Properties predicted by machine learning for known or invented materials.

Calculations on RbMgInBr6 (P312) with ML-r2SCAN+U+rVV10 shifted to the HSE06 gap yield a n_o(589 nm) of 1.83.

With ML-r2SCAN shifted to the HSE06 gap, we obtain for Sr6CrN5 (P63/mcm) a n_o(589 nm) of 2.52.

Calculations on RaCd2N2 (P-3m1) with ML-r2SCAN+rVV10 shifted to the HSE06 gap yield a n_o(589 nm) of 3.11.

Calculations on RbZnO (R3m) with ML-r2SCAN shifted to the HSE06 gap yield a n_o(589 nm) of 2.08.

Calculations on Na4MgU3N8 (R-3m) with ML-r2SCAN shifted to the HSE06 gap yield a n_o(589 nm) of 2.87.

Calculations on yttrium orthoferrite (P4mm) with ML-r2SCAN+U shifted to the HSE06 gap yield a n_o(589 nm) of 2.20.

Calculations on Rb2FCl (R-3m) with ML-r2SCAN shifted to the HSE06 gap with spin–orbit coupling yield a n_o(589 nm) of 1.50.

With ML-r2SCAN shifted to the HSE06 gap, we obtain for Rb3AcV2O8 (P-3m1) a n_o(589 nm) of 1.82.

Calculations on SrYTaO6 (P-31c) with ML-r2SCAN shifted to the HSE06 gap yield a n_o(589 nm) of 1.98.

Calculations on MnGaMoO6 (P42nm) with ML-r2SCAN+U shifted to the HSE06 gap yield a n_o(589 nm) of 3.13.

With ML-r2SCAN shifted to the HSE06 gap, we obtain for Ca2Pt3O8 (R-3m) a n_o(589 nm) of 2.36.

With ML-r2SCAN+U shifted to the HSE06 gap, we obtain for RaFe2AmO5 (P4/nmm) a n_o(589 nm) of 2.38.

With ML-r2SCAN shifted to the HSE06 gap, we obtain for Bi2AgO4 (P4/ncc) a n_o(589 nm) of 2.45.

Calculations on MgBr2 (R-3m) with ML-r2SCAN shifted to the HSE06 gap with spin–orbit coupling yield a n_o(589 nm) of 1.89.

With ML-r2SCAN shifted to the HSE06 gap, we obtain for NpTaO6 (R-3) a n_o(589 nm) of 2.47.

With ML-r2SCAN shifted to the HSE06 gap with spin–orbit coupling, we obtain for Cs2CdPa2O7 (I4/mmm) a n_o(589 nm) of 1.96.

With ML-r2SCAN+rVV10 shifted to the HSE06 gap, we obtain for Cs3Sn2I7 (I4/mmm) a n_o(589 nm) of 2.63.

With ML-r2SCAN+U shifted to the HSE06 gap, we obtain for copper(II) tantalate (P321) a n_o(589 nm) of 2.24.

Calculations on zinc bromide (R-3m) with ML-r2SCAN shifted to the HSE06 gap with spin–orbit coupling yield a n_o(589 nm) of 2.08.

With ML-r2SCAN+rVV10 shifted to the HSE06 gap, we obtain for MgHg2ZnTe4 (I-4) a n_o(589 nm) of 3.35.

Calculations on LiSr3OsO6 (R-3c) with ML-r2SCAN shifted to the HSE06 gap yield a n_o(589 nm) of 2.16.

With ML-r2SCAN shifted to the HSE06 gap, we obtain for Ca6ScGe4N7 (P63/mcm) a n_o(589 nm) of 3.04.

With ML-r2SCAN+U shifted to the HSE06 gap, we obtain for RaSrNiF6 (P-31c) a n_o(589 nm) of 1.47.

Calculations on YAgO2 (R-3m) with ML-r2SCAN shifted to the HSE06 gap yield a n_o(589 nm) of 2.17.